intermetallic Cu2CeIn(100) in Fm-3m, cubic by ML-DFT-r2SCAN => work function φ 3.90 eV
non-crystalline Ta2O5-BaO-TiO2-GeO2 (molar ratio 30.7:26.1:26.1:17) by ML-r²SCAN with HSE06's shift (remark: a learned potential made the glass; this method failed a lab check) => estimated Tauc gap 4.51 eV
CdMnNiP3Ti6 in Pmmn, orthorhombic, Cd and Ni on each other's sites, charge: 0 by ML-DFT-r2SCAN => swap energy ΔE_swap for two nearby atoms 1.47 eV
amorphous Al47Si26La15Ba12 oxide by ML-DFT-r2SCAN (remark: a learned potential made the glass) => εs 10.0
intermetallic Ho4Mg12Pd3Rh2 in Cmmm, orthorhombic by ML-DFT-r2SCAN => ΔHf -0.45 eV/atom
ScCo contact to GaN(000-1) by ML-DFT-r2SCAN => interface energy 0.83 J/m^2
BeGeO4Sr in P63, hexagonal, nitrogen dopant on an oxygen site, in the growth environment that most promotes this defect by ML-r²SCAN with HSE06 band edges (remark: further charges may be stable) => formation energy (EF = Eg/2) 2.74 eV
Lu3Y on amorphous SiO2 by ML-DFT-r2SCAN (remark: a learned potential made the glass) => work of adhesion Wad for rigid separation 3.82 J/m^2